# ML estimates for possibly hypothetical materials (not calculations)

Crystal, Space group, Theory, Coefficient α of the SOC-induced valence-band spin splitting [eV Å]
Ag2HgSnS4, I-42m, ML-r2SCAN + SOC, 0.1564
MgZn4Ag4Sn2S11, Pmn21, ML-r2SCAN + SOC, 0.0692
C₁₈H₈F₂Se₂, P2₁/c, ML-r2SCAN + SOC, 0.0000
NaScS₂, R3̄m, ML-r2SCAN + SOC, 0.0000
Mn₃Zn₁₂InHgS₁₇, Pnma, ML-r2SCAN + SOC, 0.0001
NiIn₂F₈, P2₁3, ML-r2SCAN + SOC, 0.0593
C₁₆H₁₇NO₂S, P2₁, ML-r2SCAN + SOC, 0.0169
MgAu2F8, P21/c, ML-r2SCAN + SOC, 0.0000
LiLaOS, P4/nmm, ML-r2SCAN + SOC, 0.0000
BaMgSe₂, Pnma, ML-r2SCAN + SOC, 0.0000
Na₂CsPaTe₄, P2/m, ML-r2SCAN + SOC, 0.0000
Cs₂PO₃, C2/m, ML-r2SCAN + SOC, 0.0000
MgHgPtO₄, Imma, ML-r2SCAN + SOC, 0.0000
C₁₂Cs₈N₂O₄S₂, C2/c, ML-r2SCAN + SOC, 0.0000
CaTcN₃, C2/c, ML-r2SCAN + SOC, 0.0000
KC₄O₂F₂, P2/c, ML-r2SCAN + SOC, 0.0000